Machine-learning estimates, not calculations

With ML-estimated HSE06, we obtain for a single S atom replacing O with the Ag_La substitutional defect as its nearest neighbour in A-type La2O3 a binding energy in the neutral charge state of 3.43 eV.
Calculations on a single La atom replacing Ge adjacent to Ta on the Ge sublattice in α-quartz GeO2 (P3121) with surrogate HSE06 yield a binding energy (positive if they attract) (Fermi level at mid-gap) of 0.95 eV.
With ML-predicted HSE06 hybrid DFT, we obtain for an interstitial vanadium atom neighboring substitutional titanium on the silicon site in 4H-silicon carbide a binding energy for $\mathrm{Ti_{Si}}^{×}$ + $\mathrm{vanadium_{i}}^{•••}$ → ($\mathrm{Ti_{Si}}$-$\mathrm{vanadium_{i}}$)$^{•••}$ (> 0 is attractive) of 0.57 eV.
Calculations on a complex of the P-on-Al substitution and substitutional In on the La site at nearest-neighbour separation in rhombohedral LaAlO3 with ML-HSE06 yield a binding energy (positive if they attract) (Fermi level at mid-gap) of 0.21 eV.
With ML-predicted HSE06, we obtain for a Sc_Al substitution next to a N_i interstitial in θ-Al2O3 a binding energy associated with Sc_Al(0) + N_i(-1) → Sc_Al–N_i(-1) of 0.4 eV.
With ML-predicted HSE06, we obtain for Si at a site normally held by Ga adjacent to C at an interstitial site in zinc-blende GaAs a pair binding energy (Si_Ga(+1) + C_i(0) → Si_Ga–C_i(+1)) of 0.48 eV.
Calculations on one Mn atom in place of a host In atom and the V_In defect side by side in zinc-blende InP with ML-predicted HSE06 yield a stabilization energy of the pair in Mn_In(0) + v_In(0) → Mn_In–v_In(0) of 0.32 eV.
Calculations on Re on the Be sublattice immediately neighbouring an empty O lattice site in bromellite (BeO) with estimated HSE06 yield a binding energy (positive if they attract) (Re_Be(+1) + v_O(+2) → Re_Be–v_O(+3)) of -0.01 eV.
Calculations on the 1NN complex of the Cl_i defect with a single Cr interstitial in diamond-cubic Ge (Fd-3m) with ML-HSE06 yield a binding energy (attraction positive) for Cl_i(0) + Cr_i(0) → Cl_i–Cr_i(0) of 0.93 eV.
Calculations on a single Sn atom replacing B directly beside Sn occupying one B site in h-BN with surrogate HSE06 yield a neutral binding energy of 1.43 eV.
Calculations on a pair made of the vanadium interstitial and carbon at the oxygen position in cubic O₃Y₂ with surrogate HSE06 yield a binding energy of the complex (neutral defects, positive means attraction) of 3.41 eV.
With ML-HSE06, we obtain for Ga at a site normally held by Al with the H interstitial as its nearest neighbour in zinc-blende AlAs (F-43m) a binding energy for Ga_Al(0) + H_i(-1) → Ga_Al–H_i(-1) of 0.09 eV.
With ML-estimated HSE06, we obtain for a nearest-neighbor pair of substitutional titanium on the indium sublattice and lithium on the zinc site in crystalline InGaZnO4, with Ga and Zn ordered in rows a binding energy (positive if they attract) (Fermi level at mid-gap) of 0.41 eV.
With surrogate HSE, we obtain for an interstitial vanadium atom next to yttrium substituting for silicon in disilicon dinitride oxide (Si2N2O) (Cmc21, no. 36) an E_bind (positive if bound) for Y(Si)¹⁻ + vanadium(i)¹⁺ ⇌ (Y(Si)–vanadium(i))⁰ of 1.38 eV.
Calculations on the Ge_C-N_i complex in diamond with ML-estimated HSE06 yield a stabilization energy of the pair in Ge_C(0) + N_i(+1) → Ge_C–N_i(+1) of 0.53 eV.
Calculations on a Sb atom occupying a Ge site beside a Mg_Si substitution in zinc-blende SiGe (F-43m) (an ordered alloy) with ML-predicted HSE06 yield a binding energy (positive if they attract) (Fermi level at the conduction band's bottom) of 0.97 eV.
Calculations on a Cd_Al substitution paired with O at a N site in 2H-AlN with surrogate HSE06 yield a charge-neutral pair binding energy of 5.54 eV.
Calculations on interstitial vanadium neighboring Y on the Sn site in rutile O2Sn with ML-predicted HSE06 yield an association energy for (Y_Sn–vanadium_i)⁺ from Y_Sn⁻ + vanadium_i²⁺ (positive means attraction) of 1.29 eV.
Calculations on a complex of B substituting for Si and an extra, interstitial O atom in α-quartz SiO2 with surrogate HSE06 yield a binding energy of the pair in charge state +1 of 2.11 eV.
Calculations on Ag at a site normally held by Si immediately neighbouring a single Ga atom replacing Si in silicon with ML-predicted HSE06 yield a binding energy evaluated at the conduction band's bottom of 0.29 eV.
Calculations on the Ca_Hf-Fe_Hf complex in monoclinic HfO2 with estimated HSE06 yield a fixed-charge binding energy (q = 0) of 0.72 eV.
Calculations on a single I atom replacing P immediately neighbouring the Se-on-P substitution in zinc-blende GaP with ML-HSE06 yield a binding energy (positive if they attract) (Fermi level at the valence band's top) of -0.65 eV.
Calculations on a nearest-neighbor pair of an extra, interstitial potassium atom and carbon replacing a tellurium atom in zinc-blende CdTe with ML-predicted HSE06 yield an energy gain upon C_Te(-2) + K_i(+1) → C_Te–K_i(-1) of 0.83 eV.
With ML-estimated HSE06, we obtain for the Ti_Ga-Ga_i complex in beta-Ga2O3 a complex binding energy, Ti_Ga(0) + Ga_i(+1) → Ti_Ga–Ga_i(+1) of 0.29 eV.
Calculations on Sn at a Zr site next to an extra, interstitial Co atom in monoclinic ZrO2 (P21/c) with surrogate HSE06 yield a pair binding energy at total charge +1 of 0.23 eV.
With estimated HSE06, we obtain for a complex of a F interstitial and an extra, interstitial Ga atom in wurtzite GaN a binding energy (positive if they attract) (between neutral defects) of 3.63 eV.
Calculations on a nearest-neighbor pair of Ta in place of one Si atom and a B atom occupying a Si site in β-Si3N4 with estimated HSE06 yield a binding energy at E_F = the valence band's top of 0.32 eV.
With ML-estimated HSE06, we obtain for Se on O's site next to Y on Zr's site in HfZrO4 (Pc) (an ordered alloy) a binding energy for Se_O(+6) + Y_Zr(-1) → Se_O–Y_Zr(+5) of 1.22 eV.
With ML-HSE06, we obtain for a nearest-neighbor pair of an oxygen vacancy and substitutional hafnium on the zinc sublattice in wurtzite ZnO a binding energy, neutral complex from neutral partners of -0.36 eV.
With ML-estimated HSE06, we obtain for the 1NN complex of N at a site normally held by Se with the Re_Zn substitutional defect in zinc-blende ZnSe (F-43m) an equilibrium binding energy at mid-gap of 0.79 eV.
Calculations on an O_i interstitial beside C on the As site in CuAu-type InGaAs2 (an ordered alloy) with ML-predicted HSE06 yield a binding energy (positive if they attract) (C_As(-1) + O_i(0) → C_As–O_i(-1)) of 0.55 eV.
With ML-estimated HSE06, we obtain for O substituting for Ti paired with a single Sn atom replacing Ti at nearest-neighbour distance in rutile TiO2 (P42/mnm) a pair binding energy (O_Ti(-2) + Sn_Ti(0) → O_Ti–Sn_Ti(-2)) of 0.11 eV.